ML-HSE06, on the structure from r2SCAN predicts that sodium zirconate (C2/m, #12) has an ε∞ (HSE06) of 3.22.

ML-r2SCANh gives In2ZnO4 (C2/m) an ε∞ of 4.00.

ML-r2SCAN and r2SCAN+rVV10 predicts that MgIn₂Se₂S₂ (C2, #5) has an ε∞ of 5.49.

ML-r2SCAN predicts that H₃O₂ (C2/c, #15) has a r2SCAN electronic dielectric constant of 2.14.

ML-r2SCAN predicts that NaYbIrH₆ (F-43m, #216) has an ε∞ of 6.26.

ML-r2SCAN gives CsRbSiH₅ (Cmm2, #35) a r2SCAN electronic dielectric constant of 2.89.

ML-HSE06 predicts that Ca₃SnSe₄ (P4/mmm, #123) has an ε∞ of 10.1.

ML-r2SCAN gives Ca₂Y₄SeO₇ (I-42m, #121) a r2SCAN electronic dielectric constant of 4.28.